Estimates from a network trained on simulations (not simulated directly):

We ran ML-HSE06 hybrid DFT on Li_i in H2Pt(IO3)6 (P3) (remark: further charges may be stable) and found that its (+/0) defect level above the top of the valence band is 2.4 eV. We ran ML-DD-RSH-CAM on Nb_Mo in CaMoTeO6 (P-421m) (remark: further charges may be stable) and found that its (+/0) defect level above the top of the valence band is 2.0 eV. When Ti on Sn's site in Ti9Sn6Se8O16 (P3221) is calculated with ML-HSE06 hybrid DFT (remark: further charges may be stable), the (+/0) defect level above the top of the valence band is 1.1 eV. We ran ML-HSE06 hybrid DFT on As vacancy in BeMgGe2As4 (I-42m) (remark: further charges may be stable) and found that its (+/0) defect level above the top of the valence band is 0.3 eV. When La_Ba in BaAl(BO3)F2 (P-62c) is calculated with ML-HSE06 hybrid DFT (remark: further charges may be stable), the (+/0) defect level above the top of the valence band is 7.4 eV. When F_O in Eu(ClO4)3 (P63/m) is calculated with ML-r2SCAN with HSE06 band edges (remark: further charges may be stable), the (+/0) defect level above the top of the valence band is 1.4 eV. When H_i in TiO2 (P21/c) is calculated with ML-r2SCAN with HSE06 band edges (remark: further charges may be stable), the (+/0) defect level above the top of the valence band is 3.4 eV. We ran ML-DD-RSH-CAM on Al_Mg in Mg6GeO8 (Fm-3m) (remark: further charges may be stable) and found that its (+/0) defect level above the top of the valence band is 7.7 eV. When Te_Hg in coloradoite (HgTe) is calculated with ML-r2SCAN+rVV10 with HSE06 band edges (remark: further charges may be stable), the (+/0) defect level above the top of the valence band is 0.1 eV. When V_S in CsTmS2 (R-3m) is calculated with ML-r2SCAN+rVV10 with HSE06 band edges (remark: further charges may be stable; 4f levels left out), the (+/0) defect level above the top of the valence band is 2.8 eV. We ran ML-r2SCAN with HSE06 band edges on S_P in IrP3 (P-1) (remark: further charges may be stable) and found that its (+/0) defect level above the top of the valence band is 1.0 eV. When Al_i in AlIn4Te3As3 (P-1) is calculated with ML-r2SCAN+rVV10 with HSE06 band edges (remark: further charges may be stable), the (+/0) defect level above the top of the valence band is 1.1 eV. When Ge on Ga's site in Ga8Ni8PN7O8 (P-1) is calculated with ML-r2SCAN with HSE06 band edges (remark: further charges may be stable), the (+/0) defect level above the top of the valence band is 1.7 eV. When Al_Ge in Cu2CdGeSe4 (I-42m) is calculated with ML-HSE06 hybrid DFT (remark: further charges may be stable), the (+/0) defect level above the top of the valence band is 0.0 eV. We ran ML-HSE06 hybrid DFT on Gd_Ni in lapieite (CuNiSbS3) (remark: further charges may be stable; 4f levels left out) and found that its (+/0) defect level above the top of the valence band is 1.1 eV. We ran ML-HSE06 hybrid DFT on Lu_Cl in Lu2OCl4 (Pnna) (remark: further charges may be stable) and found that its (+/0) defect level above the top of the valence band is 4.6 eV. We ran ML-r2SCAN with HSE06 band edges on V_As in Mg2Sn3HgAs5P (C2221) (remark: further charges may be stable) and found that its (+/0) defect level above the top of the valence band is 0.5 eV. We ran ML-r2SCAN+rVV10 with HSE06 band edges on interstitial Sb in InAlSb2 (Cm) (remark: further charges may be stable) and found that its (+/0) defect level above the top of the valence band is 0.4 eV. When Te_i in NaCrTe2 (P63/mmc) is calculated with ML-r2SCAN with HSE06 band edges (remark: further charges may be stable), the (+/0) defect level above the top of the valence band is 0.3 eV. We ran ML-HSE06 hybrid DFT on interstitial H in CdSe (F-43m) (remark: further charges may be stable) and found that its (+/0) defect level above the top of the valence band is 1.5 eV. We ran ML-r2SCAN with HSE06 band edges on Sc_Mg in Mg2Ge (Fm-3m) (remark: further charges may be stable) and found that its (+/0) defect level above the top of the valence band is 0.5 eV. When Cr_Ga in ordered Ga0.5Al0.5P (P-4m2) is calculated with ML-r2SCAN with HSE06 band edges (remark: further charges may be stable), the (+/0) defect level above the top of the valence band is 0.6 eV. When N_As in MgSnAsP (I212121) is calculated with ML-r2SCAN+rVV10 with HSE06 band edges (remark: further charges may be stable), the (+/0) defect level above the top of the valence band is 0.0 eV. We ran ML-r2SCAN with HSE06 band edges on V on Tm's site in Tm6WO12 (R-3) (remark: further charges may be stable; 4f levels left out) and found that its (+/0) defect level above the top of the valence band is 2.8 eV. When Na_i in Na4WSe4S (P21) is calculated with ML-HSE06 hybrid DFT (remark: further charges may be stable), the (+/0) defect level above the top of the valence band is 1.6 eV. When La_Ca in Ca2MgBiSb (Cmc21) is calculated with ML-HSE06 hybrid DFT (remark: further charges may be stable), the (+/0) defect level above the top of the valence band is 0.9 eV. When Au_S in LaS2 (Pnma) is calculated with ML-r2SCAN with HSE06 band edges (remark: further charges may be stable), the (+/0) defect level above the top of the valence band is 0.6 eV. We ran ML-r2SCAN with HSE06 band edges on O_N in Ca4TiN4 (P-1) (remark: further charges may be stable) and found that its (+/0) defect level above the top of the valence band is 2.3 eV. We ran ML-HSE06 hybrid DFT on Li_Sr in BaSr2O3 (P-3m1) (remark: further charges may be stable) and found that its (+/0) defect level above the top of the valence band is 0.4 eV. When H_i in BeTe (P63mc) is calculated with ML-r2SCAN with HSE06 band edges (remark: further charges may be stable), the (+/0) defect level above the top of the valence band is 0.7 eV. We ran ML-HSE06 hybrid DFT on F_O in LaInO3 (Pna21) (remark: further charges may be stable) and found that its (+/0) defect level above the top of the valence band is 4.1 eV. We ran ML-HSE06 hybrid DFT on Cr_Cd in CdBeSe2 (P-4m2) (remark: further charges may be stable) and found that its (+/0) defect level above the top of the valence band is 0.3 eV.